Predictions of a model fitted to DFT (not first-principles results):

With ML-r2SCAN+rVV10, we obtain for ZnMg₂As₂ (I4₁/acd, No. 142) a vibrational contribution to the free energy at 50 K of 31.5 meV/atom.
With ML-DFT-r2SCAN, we obtain for BAl(PO4)2 (C2) a vibrational contribution to the free energy at 50 K of 111.5 meV/atom.